Neural-network predictions for real and hypothetical materials (not calculations):

orthorhombic ScPdP (Pmc2₁) | ML-r2SCAN (remark: probably metallic, and in good metals electrons carry most of the heat) | minimal lattice thermal conductivity (k_min): 1.1 W/m-K